About these data: all values are estimated by a machine-learned model of the named method and are neither calculated nor measured. Some random noise has been added.

Checked the ML-estimated HSE06 binding energy (separated minus paired, all defects neutral) for an added sulfur atom on top of the layer and one carbon atom adsorbed on the sheet side by side in 1L molybdenum diselenide and got 1.17 eV.
Method: ML-estimated HSE06; property: E_bind (isolated defects minus complex) for neutral pair from neutral constituents; structure: an interstitial Mn atom adjacent to a P vacancy defect in zinc-blende InP (F4̄3m); value: 2.2 eV.
The ML-estimated HSE06 data give the pair binding energy for neutral defects (positive means attraction) for the Sn–Ru complex (Sn_{C}–Ru_{i}) in diamond (carbon) as 1.0 eV.
When an extra oxygen atom between lattice sites trapped by the vacancy-centred B2V cluster in Ge is treated with ML-estimated HSE06, the neutral-interstitial binding energy is about 3.89 eV.
When an overlayer of cobalt(0001) on lanthanum oxyorthosilicate (100) with hydrogen at an areal density of 6.7 nm^-2 at the buried interface (remark: not checked against measurements) is treated with ML-estimated r²SCAN, the relaxed separation energy per unit area is 0.6 J m-2.
Based on ML-estimated r²SCAN, the dopant segregation energy for the bismuth/silicon(111) heterointerface hosting a single antimony atom replacing Si (remark: an idealized interface) is estimated at -1.45 eV.
For the interface between copper(111) and Hf-ended hafnium diboride (0001) containing 7.8 boron atoms per square nanometre (remark: this method has passed no lab check, and failed one on pairs that react), we find the ML-estimated r²SCAN+rVV10 relaxed film-substrate work of separation to be 3.72 J m-2.
Property: capture energy (drop in energy on adding one neutral interstitial to the neutral cluster); system: a dopant-vacancy complex of composition SeV in diamond-cubic Ge with one tungsten atom in an interstitial position attached; ML-estimated HSE06 value: 2.6 eV.
The ML-estimated HSE06 prediction for the complex binding energy (sum of the two neutral formation energies minus that of the neutral pair) of a pair of adjacent defects in 1L molybdenum diselenide comprising vanadium at a site normally held by Mo and substitutional chromium on the Mo site is 0.6 eV.
Evaluating the binding energy (positive if they attract) (between neutral defects) for a Hᵢ-Ag_Si pair in zinc-blende GeSi (F4̄3m, an ordered alloy) with ML-estimated HSE06 gives about 2.0 eV.
